Predictions of a model fitted to DFT for known or invented materials

Formula	Theory	Unrelaxed work of separation [J/m²]
ML zirconium trisulfide/tungsten (110)	ML-r2SCAN+rVV10	4.91
ML MoSSe (S side down)/Ti$_{3}$C$_{2}$Cl$_{2}$	ML-r2SCAN+rVV10	0.29
ML zirconium diselenide/purple plague (111)	ML-r2SCAN+rVV10	0.85
monolayer BiOI on Pt(100)	ML-r2SCAN+rVV10	0.97
ML tin selenide/purple plague (111)	ML-r2SCAN+rVV10	1.16
ML germanium selenide/platinum (111)	ML-r2SCAN+rVV10	2.17
ML gallium selenide/AuIn$_{2}$ (111)	ML-r2SCAN+rVV10	0.30
ML molybdenum disulfide/graphite	ML-r2SCAN+rVV10	0.34
ML α-In$_{2}$Se$_{3}$ (tetrahedral indium down)/Td-WTe$_{2}$	ML-r2SCAN+rVV10	0.24
ML indium monoselenide/palladium (111)	ML-r2SCAN+rVV10	1.16
monolayer MoSSe (S side down) on Au(110)	ML-r2SCAN+rVV10	0.83
ML α-In$_{2}$Se$_{3}$ (tetrahedral indium down)/cobalt (0001)	ML-r2SCAN+rVV10	2.00
monolayer HfSe2 on NbN(100)	ML-r2SCAN+rVV10	1.27
ML gallium(II) sulfide/titanium diselenide	ML-r2SCAN+rVV10	0.25
ML tungsten disulfide/niobium diselenide	ML-r2SCAN+rVV10	0.30
ML lead iodide/nickel disilicide (111)	ML-r2SCAN+rVV10	0.24